# Neural-network predictions

ML-DFT (r2SCAN) run on Fe3Br (Fm-3m) finished: rms Fermi velocity = 3.26 ×10⁵ m/s
ML-DFT (r2SCAN) run on monoclinic Na2P2O5F2 (C2/c, No. 15) finished: refractive index = 1.446